Machine-learning estimates, not calculations

We ran ML-predicted HSE06 hybrid DFT on a complex of a hafnium monovacancy and interstitial vanadium in baddeleyite-type hafnia (remark: shallow levels aren't counted) and found that its transition level above valence band (+3/+2) is 0.5 eV. When the first-neighbour pair formed by substitutional P on the O site and substitutional Ta on the Zr site in monoclinic ZrO2 (P21/c) is calculated with ML-HSE06 (remark: shallow levels aren't counted), the transition level above valence band (+6/+4) is 2.02 eV. We ran surrogate r2SCAN on Cl_Si–V_Si pair, q = 0 in SiC (3C) and found that its migration energy is 4.69 eV. We ran estimated HSE06 on a nearest-neighbor pair of a Cu interstitial and substitutional Ca on the Ga sublattice in wurtzite GaN (P63mc) and found that its binding energy for E_F pinned at mid-gap is 0.89 eV. When the Zr-on-Ga substitution directly beside C occupying one Ga site in zinc-blende GaSb (F-43m) is calculated with surrogate HSE06, the binding energy evaluated at the conduction band's bottom is 0.57 eV.